Approximate values from a learned model for known or invented materials (not simulated directly):

According to ML-r²SCAN, Hf2Rh3Ge5(010) surface [Ibam] has a work function of 4.43 eV.

At the ML-r2SCAN+rVV10 with HSE06 band edges level, CuZn(110) on a BiOCl(001) substrate shows an electron injection barrier of 0.16 eV.

According to ML-HSE06 on a learned potential's paths, Ba hopping between interstitial positions in BaTiO3 [Pm-3m] (ion charge: 2, path: the easiest) has a migration energy barrier of 0.42 eV.

According to ML-r2SCAN+rVV10 with HSE06 band edges, ML HfS2 on an Ir(100) electrode (remark: this method failed a lab check) has an electron injection barrier of 0.67 eV.

At the ML-r²SCAN level, La7Pb3O2(010) surface [Cmmm] shows a work function of 2.71 eV.

According to ML-HSE, SrAg2Br4 [I-42d] has an estimated band-gap energy of 3.37 eV.

According to an ML model of a dielectric-dependent hybrid+SOC, CaZrO3/PbHf0.75Ti0.25O3 on Ba0.5Ca0.5SnO3(001) (remark: this method failed a lab check) has a conduction band offset of PbHf0.75Ti0.25O3 with respect to CaZrO3 of -1.58 eV.

According to ML-r2SCAN+rVV10, amorphous HfTiSeS (atomic ratio Hf:Ti:Se:S = 8:7:58:27) (remark: a learned potential made the glass) has a formation energy of -0.39 eV atom⁻¹.

At the ML-DD-RSH-CAM level, a vacancy on the O sublattice in NaMoO2(AsO4) [Pca21] (remark: further charges may be stable) shows a (0/1-) defect level above the top of the valence band of 4.95 eV.

At the ML-HSE06+SOC level, the junction between AlSb0.375As0.625 and In0.875Al0.125As0.8125P0.1875 on a (001) InP substrate (remark: this method failed a lab check) shows a valence band offset of AlAs0.625Sb0.375 with respect to In0.875Al0.125As0.8125P0.1875 of -0.01 eV.

According to ML-r2SCAN+rVV10, C6H4Cl2LiAs2 [P21/c] has an electron effective mass of 2.48 m₀.

At the ML-r²SCAN level, a neutral vacancy on the Cu sublattice in ZrCu4Au [F-43m] (Cu-rich limit) shows a defect formation energy of 1.05 eV.

According to ML-TASK, K3IrH6 [Fm-3m] has an estimated band-gap energy of 4.45 eV.

According to ML-r2SCAN, quasi-harmonic to first order, Sc2GaBi9O18 [P321] has a r2SCAN-calculated average linear thermal expansivity at T = 300 K of 9.8 ×10⁻⁶ K⁻¹.

At the ML-HSE06 on a learned potential's paths level, Cd hopping between interstitial positions in Hg2Cd3SeS4 [I-4m2] (ion charge: 2, path: the easiest) shows a migration energy barrier of 0.39 eV.

At the ML-r2SCAN+rVV10 level, amorphous GeTeSe (atomic ratio Ge:Te:Se = 9:53:38) (remark: a learned potential made the glass) shows a material density of 5.13 g/cm^3.

At the ML-r2SCAN+rVV10 level, amorphous Al–Si–Hf–O (25.1 at.% Al, 7.1 at.% Si, 5.3 at.% Hf and 62.5 at.% O) (remark: a learned potential made the glass) shows a material density of 4.08 g/cm^3.

At the ML-r2SCAN+rVV10 level, K5InO4 [Pbca] (temperature: 300) shows an average LTC at 300 K excluding isotope scattering, from r2SCAN Boltzmann transport calculations of 1.06 W/mK.

At the ML-r2SCAN with HSE06 band edges level, LaRh3/Ge(111) (remark: this method failed a lab check) shows an electron injection barrier of 0.60 eV.

At the ML-r²SCAN level, a SnZr/ZrO2 gate stack (remark: a learned potential made the glass; this method failed a lab check) shows a gate electrode EWF of 3.78 eV.

According to ML-r²SCAN, ordered Ga0.5In0.5 [Pm-3m] has a resistivity ρ at 300 K of 10.3 μΩ cm.

At the ML-r²SCAN level, amorphous La40Si24Mg18Al18 oxynitride with 54% N (remark: a learned potential made the glass) shows a low-frequency dielectric constant of 18.3.

At the ML-r²SCAN level, TiTaAlC [P-6m2] shows a shear modulus of elasticity of 131 GPa.

According to ML-r2SCAN+rVV10, the tetragonal Y2BiO2(101)/tetragonal HfO2(100) interface (remark: this method failed a lab check) has an ideal work of separation of 1.69 J/m2.

According to ML-r2SCAN+rVV10 with HSE06 band edges, a tetragonal CuAl2(110)/sillenite Bi12SiO20(110) Schottky contact (remark: this method failed a lab check) has an electron injection barrier of 0.82 eV.

At the ML-r2SCAN+U level, a neutral Ca vacancy in Ca2YWO6 [P21/c] (Ca-rich) shows a defect formation energy of 3.95 eV.

According to ML-r2SCAN+rVV10, amorphous Ge29Se8Te63 (remark: a learned potential made the glass) has a material density of 5.29 g/cm^3.

At the ML-r2SCAN+rVV10 level, amorphous Hf69H31 at 2.310 g/cm³ (remark: a learned potential made the glass) shows a formation energy of -0.17 eV atom⁻¹.

At the ML-r²SCAN level, a crystalline IrRu/SiO2 gate stack (remark: a learned potential made the glass) shows a W_sep (unrelaxed) of 0.61 J/m2.

According to ML-r2SCAN with HSE06's shift, amorphous Si–Zr–O–N (29 at.% Si, 11.8 at.% Zr, 14.2 at.% O and 45 at.% N) (remark: a learned potential made the glass; this method failed a lab check) has an estimated Tauc bandgap Eg of 3.48 eV.

At the ML-r2SCAN+rVV10 level, Pd(001) on a Mo-ended Mo3Si(001) substrate (remark: this method failed a lab check) shows an ideal work of separation of 4.51 J/m2.

According to ML-r2SCAN+rVV10 with HSE06 band edges, I4/mmm Ba2ZnN2(001) on P-4m2 AlGaAs2(100) [zincblende (110)] has a valence band offset of Ba2ZnN2 with respect to AlGaAs2 of 0.93 eV.